Machine-learning estimates (not simulated directly)

compound & method & remark & barrier height ΦBn [eV] \\
\hline
film of WN (0001) on rhombohedral InSe (0001) & ML-r2SCAN+rVV10 with HSE06 band edges & this method failed a lab check & 0.53 \\
film of Ni2Si (100) on TbAgS2 (100) (Pnma) & ML-r2SCAN+rVV10 with HSE06 band edges & this method failed a lab check; 4f levels left out & 1.06 \\
Fm-3m HoTe(100) on Cm ScAl3N4(010) [wurtzite (11-20)] & ML-r2SCAN+rVV10 with HSE06 band edges & this method failed a lab check; 4f levels left out & 1.72 \\
film of Ta (110) on Sc2O2S (0001) & ML-r2SCAN+rVV10 with HSE06 band edges & this method failed a lab check & 0.67 \\
film of tetragonal MoO2 (100) on MgO (100) & ML-r2SCAN+rVV10 with HSE06 band edges & this method failed a lab check & 5.19 \\
I4/mcm W5Si3(110) on P21/m ScTe3(001) & ML-r2SCAN+rVV10 with HSE06 band edges & this method failed a lab check & 0.18 \\
film of Nb3Al2C (110) on BAs (111)B, coincidence cell 2 & ML-r2SCAN+rVV10 with HSE06 band edges & this method failed a lab check & 1.28 \\
film of W2C (010) on SrSb2O6 (11-20), coincidence cell 2 & ML-r2SCAN+rVV10 with HSE06 band edges & this method failed a lab check & 0.58 \\
film of CrO2 (110) on GeSb2Te4 (0001) & ML-r2SCAN+rVV10 with HSE06 band edges & this method failed a lab check & 0.50 \\
R-3m PtCoO2(0001) on P4/mbm KAlF4(001) & ML-r2SCAN+rVV10 with HSE06 band edges & this method failed a lab check & 5.58 \\
film of CuAl (10-1) on PbF4 (001) & ML-r2SCAN+rVV10 with HSE06 band edges & this method failed a lab check & -0.13 \\
film of Ti3InN (111) on hexagonal BN (0001) & ML-r2SCAN+rVV10 with HSE06 band edges & this method failed a lab check & 2.30 \\
Fm-3m Al(100) on R-3m NaLuS2(0001), fit 4 & ML-r2SCAN+rVV10 with HSE06 band edges & this method failed a lab check & 2.76 \\
P63/mmc Os(0001) on Ibam Ba2ZnBi2(110) & ML-r2SCAN+rVV10 with HSE06 band edges & this method failed a lab check & 0.02 \\
Pm-3m AuZn(110) on Pmc21 AlInN2(010) [wurtzite (10-10)] & ML-r2SCAN+rVV10 with HSE06 band edges & this method failed a lab check & 0.82 \\
Fm-3m Ca(110) on Pa-3 ZnSe2(100) & ML-r2SCAN+rVV10 with HSE06 band edges & this method failed a lab check & 0.63 \\
film of hexagonal C (0001) on Mg4Nb2O9 (0001) & ML-r2SCAN+rVV10 with HSE06 band edges & this method failed a lab check & 3.68 \\
film of FeNi3 (111) on TiO2 (110) (P4_2/mnm) & ML-r2SCAN+rVV10 with HSE06 band edges & this method failed a lab check & 0.52 \\
P-6m2 WN(10-10) on Pm-3m BaZrO3(100) & ML-r2SCAN+rVV10 with HSE06 band edges & this method failed a lab check & 1.29 \\
film of Nb5Si3 (110) on LiF (100) & ML-r2SCAN+rVV10 with HSE06 band edges & this method failed a lab check & 4.68 \\
I4/mcm Ta2Ni(110) on P-1 Mg2V2O7(001) & ML-r2SCAN+rVV10 with HSE06 band edges & this method failed a lab check & 0.37 \\
film of Nb (110) on SrTe (100), coincidence cell 2 & ML-r2SCAN+rVV10 with HSE06 band edges & this method failed a lab check & 0.19 \\
film of LaS (100) on monoclinic HfZrO4 (001) [ferroelectric hafnia (100)] & ML-r2SCAN+rVV10 with HSE06 band edges & this method failed a lab check & 0.87 \\
film of PrH2 (110) on GaGeTe (0001) & ML-r2SCAN+rVV10 with HSE06 band edges & this method failed a lab check; 4f levels left out & 0.22 \\
film of Pt2Te3 (0001) on RbAlF4 (001) & ML-r2SCAN+rVV10 with HSE06 band edges & this method failed a lab check & 5.54 \\
film of Cu (111) on ZnWO4 (010) & ML-r2SCAN+rVV10 with HSE06 band edges & this method failed a lab check & 0.60 \\
film of Ti3AlN (110) on WSe2 (0001) & ML-r2SCAN+rVV10 with HSE06 band edges & this method failed a lab check & 0.54 \\
film of K (110) on TiCoSb (110) & ML-r2SCAN+rVV10 with HSE06 band edges & this method failed a lab check & 0.72 \\
film of SrRuO3 (100) on Zn2PN3 (100) & ML-r2SCAN+rVV10 with HSE06 band edges & this method failed a lab check & 2.81 \\
film of ZrB12 (110) on NdS2 (100) & ML-r2SCAN+rVV10 with HSE06 band edges & this method failed a lab check; 4f levels left out & -0.32 \\
film of TiB (101) on AlN (0001)A & ML-r2SCAN+rVV10 with HSE06 band edges & this method failed a lab check & 2.56 \\
film of MgPd (110) on polar orthorhombic ZrO2 (210) & ML-r2SCAN+rVV10 with HSE06 band edges & this method failed a lab check & 1.41 \\